ML-r2SCAN with HSE06 band edges gives a Co_{Li} center in LiBeN (lithium beryllium nitride) (P2_1/c) (remark: further charges may be stable) a donor level (+1/0) above E_v of 2.2 eV.

ML-HSE gives an O_{i} center in K3Sr2BiO6 (potassium strontium bismuth oxide) (C2/m) (remark: further charges may be stable) a donor level (+1/0) above E_v of 1.0 eV.

ML-DD-RSH-CAM gives a H_{i} center in Y3Cu3Sb4 (yttrium copper antimonide) (I-43d) (remark: further charges may be stable) a donor level (+1/0) above E_v of 0.5 eV.

ML-r2SCAN+rVV10 with HSE06 band edges predicts that a Fe_{i} center in alphaII-VO5P (remark: further charges may be stable) has a donor level (+1/0) above E_v of 2.4 eV.

ML-HSE predicts that a Te_{As} center in aktashite (Hg3Cu6As4S12) (remark: further charges may be stable) has a donor level (+1/0) above E_v of 0.7 eV.

ML-HSE predicts that a F_{Te} center in BaSc2Te4 (barium scandium telluride) (Pnma) (remark: further charges may be stable) has a donor level (+1/0) above E_v of 1.0 eV.

ML-r2SCAN with HSE06 band edges gives F on O's site in SrGeTeO6 (P312) (remark: further charges may be stable) a donor level (+1/0) above E_v of 3.8 eV.

ML-r2SCAN with HSE06 band edges predicts that a P_{Se} center in LaSeF (P6_3/mmc) (remark: further charges may be stable) has a donor level (+1/0) above E_v of 0.8 eV.

ML-HSE gives Mg on Te's site in MgTe (P63mc) (remark: further charges may be stable) a donor level (+1/0) above E_v of 2.0 eV.

ML-HSE gives a Ti_{Ni} center in TiNi2ZnLi2O6 (C2/m) (remark: further charges may be stable) a donor level (+1/0) above E_v of 3.4 eV.

ML-HSE predicts that a Co_{Sr} center in BaSr2O3 (barium strontium oxide) (P-3m1) (remark: further charges may be stable) has a donor level (+1/0) above E_v of 1.4 eV.

ML-r2SCAN+rVV10 with HSE06 band edges gives a Sb_{Sn} center in Pt2SnS6 (platinum tin sulfide) (C2/m) (remark: further charges may be stable) a donor level (+1/0) above E_v of 1.4 eV.

ML-r2SCAN with HSE06 band edges predicts that an As_{Rb} center in Rb4As2S5 (Cc) (remark: further charges may be stable) has a donor level (+1/0) above E_v of 0.9 eV.

ML-DD-RSH-CAM gives Br on O's site in CaZnSi2O6 (C2/c) (remark: further charges may be stable) a donor level (+1/0) above E_v of 7.0 eV.

ML-HSE predicts that a Ge_{O} center in Ag2La2O2TeSe (P4mm) (remark: further charges may be stable) has a donor level (+1/0) above E_v of 0.7 eV.

ML-HSE gives Al on Mg's site in MgS (Fm-3m) (remark: further charges may be stable) a donor level (+1/0) above E_v of 3.6 eV.

ML-DD-RSH-CAM gives an Al_{Be} center in ZnBeGe2As4 (I-4) (remark: further charges may be stable) a donor level (+1/0) above E_v of 1.3 eV.

ML-HSE predicts that a Ba_{i} center in BaTiN2 (barium titanium nitride) (P4/nmm) (remark: further charges may be stable) has a donor level (+1/0) above E_v of 1.8 eV.

ML-r2SCAN+rVV10 with HSE06 band edges predicts that Cr on Ge's site in GeS2 (I41/acd) (remark: further charges may be stable) has a donor level (+1/0) above E_v of 0.5 eV.

ML-HSE predicts that a N_{Se} center in γ-Sr2GeSe4 (remark: further charges may be stable) has a donor level (+1/0) above E_v of 0.4 eV.

ML-r2SCAN with HSE06 band edges gives a H_{i} center in Cd3P2O8 (P2_1/c) (remark: further charges may be stable) a donor level (+1/0) above E_v of 3.9 eV.

ML-HSE gives a Sb_{Ge} center in ZnGeO3 (R-3) (remark: further charges may be stable) a donor level (+1/0) above E_v of 4.4 eV.

ML-r2SCAN+rVV10 with HSE06 band edges predicts that a Se_{Sn} center in SnSe2 (tin selenide) (P6_3mc) (remark: further charges may be stable) has a donor level (+1/0) above E_v of 0.2 eV.

ML-HSE predicts that a Nd_{i} center in Nd2LiHO3 (Immm) (remark: further charges may be stable; 4f levels left out) has a donor level (+1/0) above E_v of 3.2 eV.

ML-DD-RSH-CAM gives a Si_{Cd} center in ordered Mg0.5Cd0.5Te (P-4m2) (remark: further charges may be stable) a donor level (+1/0) above E_v of 1.6 eV.

ML-HSE predicts that Tb on Cd's site in CdSnSiS (Cc) (remark: further charges may be stable; 4f levels left out) has a donor level (+1/0) above E_v of 1.0 eV.

ML-r2SCAN with HSE06 band edges predicts that a Cr_{Te} center in GeTe2O6 (P2_1/c) (remark: further charges may be stable) has a donor level (+1/0) above E_v of 2.2 eV.

ML-r2SCAN+rVV10 with HSE06 band edges predicts that an I_{Se} center in Tl3BSe3 (P2_1/m) (remark: further charges may be stable) has a donor level (+1/0) above E_v of 1.1 eV.

ML-HSE gives vanadium substituting for zinc in BaZn2P2O8 (P2_1/c) (remark: further charges may be stable) a donor level (+1/0) above E_v of 3.8 eV.

ML-r2SCAN with HSE06 band edges predicts that a Cl_{O} center in BaZrO3 (barium zirconium oxide) (I4/mcm) (remark: further charges may be stable) has a donor level (+1/0) above E_v of 4.7 eV.

ML-DD-RSH-CAM predicts that Co on Sn's site in Be2SnO4 (Cmmm) (remark: further charges may be stable) has a donor level (+1/0) above E_v of 0.9 eV.

ML-DD-RSH-CAM predicts that a V_{O} center in AgAlO2 (silver aluminum oxide) (R-3m) (remark: further charges may be stable) has a donor level (+1/0) above E_v of 2.2 eV.